Calculated results with some random noise added

We ran approximate HSE06 on the nearest-neighbour configuration of a single F atom replacing O and the V_O defect in A-La2O3 and found that its thermodynamic +1/-1 level above the valence band is 4.77 eV.

We ran approximate HSE06 on substitutional Ge on the Si site next to the Si vacancy in 4H-SiC (remark: Ge_Si–v_Si can rearrange into a lower defect) and found that its transition level for -1/-2 relative to the VBM is 2.68 eV.

When Ti occupying one Zr site adjacent to substitutional Ga on the Zr site in monoclinic ZrO2 is calculated with approximate HSE06 (remark: the host may rearrange around Ga_Zr–Ti_Zr(+1); the host may rearrange around Ga_Zr–Ti_Zr(+2)), the transition level above valence band (+2/+1) is -0.03 eV.

We ran approximate HSE06 on a complex of C at an O site and Ti substituting for Hf in ferroelectric orthorhombic HfO2 and found that its energy of the -3/-4 transition above the valence band top is 6.15 eV.

When Al on Si's site next to Mg on Si's site in beta-Si3N4 is calculated with approximate HSE06, the -1/-2 ionization level above the VBM is 1.73 eV.